Machine-learning estimates, not calculations

[ML-r2SCAN+rVV10] tetragonal TiAlN₂(001) [rock salt (100)]/monoclinic As₂Se₃(010) (remark: this method failed a lab check: work of separation): work of interfacial separation = 1.05 J/m^2
[ML-r2SCAN+rVV10] orthorhombic Nb₂C(100)/cubic TaC(100): work of interfacial separation = 3.33 J/m^2